Rough figures, taken from calculations and perturbed at random.

Evaluating the segregation energy from the bulk for P for Si in plane 4 (site 1, with 4 Si as neighbours) at a contact of amorphous Ti0.50Si0.50 on Si, sample 3 with approximate r2SCAN (Ansatz, on VASP's structure) gives about -0.03 eV.
Q: What is the approximate HSE06 (Ansatz, unrelaxed, spin orbit: False) segregation energy from the bulk for antimony substituted for silicon at site 2 (next to 1 Ti and 4 Si) in atomic layer 1 of wide sample 9 of an amorphous Ti0.50Si0.50 contact on silicon? A: about -0.65 eV.
In the case of substitutional Se on Si site 3 (1 Ge and 3 Si neighbours) in plane 5 of the a-Ti0.50(Si,Ge)0.50/Si0.5Ge0.5 contact (wide sample 3), the segregation energy from the bulk from approximate HSE06 + SOC is about -0.88 eV.
Within approximate r2SCAN (VASP, unrelaxed, k points: 2), the segregation energy from the bulk for the gallium impurity occupying silicon site 2 in plane 3, surrounded by 4 Si, at an amorphous Ti0.50Si0.50 contact on silicon (sample 1) comes to about -0.59 eV.
If you need the segregation energy from the bulk for B for Ge in the film (site 3, with 4 Ti and 3 Si as neighbours) at a contact of amorphous Ti0.50(Si,Ge)0.50 on Si0.5Ge0.5, wide sample 3, approximate r2SCAN (VASP, unrelaxed) gives about -1.09 eV.
With exchange and correlation described by approximate r2SCAN (VASP, relaxed, cutoff ev: 500, datasets: semicore, spin orbit: False), the segregation energy from the bulk for the Sb dopant occupying Si site 4 in plane 2 of an amorphous Co0.50Si0.50 contact to Si (1 Co and 4 Si nearest neighbors, sample 2) is -0.8 eV.
The segregation energy from the bulk for B for Si in plane 3 (site 1, with 4 Si as neighbours) at a contact of amorphous Zr0.50Si0.50 on Si, sample 3, according to approximate r2SCAN (VASP, relaxed), is about -0.70 eV.
When substitutional B on Si site 1 of plane 4, with 4 Si nearest neighbors, in wide sample 1 of an amorphous Ti0.50Si0.50 contact to Si is treated with approximate r2SCAN (VASP, unrelaxed), the segregation energy from the bulk is about -0.8 eV.
Note on substitutional Ga at Ge site 10, coordinated by 8 Ti, on the amorphous side of the Ti0.50(Si,Ge)0.50/Si0.5Ge0.5 interface (sample 17): segregation energy from the bulk with approximate HSE06 + SOC is about 0.24 eV.
